Compound  Symmetry  Case  Theory  Specific surface energy [J m⁻²]
Fr₄Li₂InBiF₁₂  P1, triclinic  (100) surface plane  ML-r2SCAN  0.28
Mg₄MnTe₄Se  I4̄, tetragonal  (110) surface plane  ML-r²SCAN+rVV10  0.56